Surrogate-model predictions

Formula	Space group	Case	Method	Remark	Result
monoclinic HfO2	P21/c	Lu_Hf-Se_O complex	estimated HSE06	shallow levels aren't counted	energy of the +5/+3 transition above the valence band top 1 eV
c-Si	-	Au_Si-Cl_i pair	estimated HSE06	shallow levels aren't counted	E(+2/+1) − E_VBM 0.01 eV